Q: What does ML-DFT-r2SCAN give for monoclinic CuZr2N3 (copper zirconium nitride) [P2_1/m]?
A: The direction-averaged coefficient of linear thermal expansion (CLTE) at 300 K is 6 ×10⁻⁶ K⁻¹.

Task: estimate the ML-r2SCAN+rVV10 result for the Ni(001)/TiSi(210) (FeB structure) interface (remark: this method failed a lab check).
Answer: separation work 4.3 J/m^2

Q: What does ML-DFT-HSE06 give for triclinic Ba3(HPO4)(SeO3)2·H2O(21-1) [P-1] (from the bulk band edges)?
A: The ionization potential is 7.2 eV.

Q: What does ML-RPBE give for tetragonal intermetallic Li2LaYNi(100) [P4/mnc]?
A: The E_ads(H) from RPBE is -0.7 eV.

Task: estimate the ML-r2SCAN+D3 result for amorphous Si–As–Se (15 at.% Si, 12 at.% As and 73 at.% Se) (remark: a learned potential made the glass).
Answer: estimated energy gap excluding band tails 1.9 eV

Q: What does ML-DFT-r2SCAN give for monoclinic intermetallic Ba3Sr6Mg [P2_1/m]?
A: The E_form is 0.0 eV atom⁻¹.

Task: estimate the ML-HSE06 with spin–orbit coupling result for the AlSb–Hg0.1875Mg0.8125Se heterointerface on InP(001) (remark: this method failed a lab check).
Answer: conduction band discontinuity ΔEc (positive if higher in the second layer) -0.6 eV

Task: estimate the ML-DFT-r2SCAN result for monoclinic Y4SiO4Se4 [C2/m].
Answer: effective mass (holes) 1.1 m_0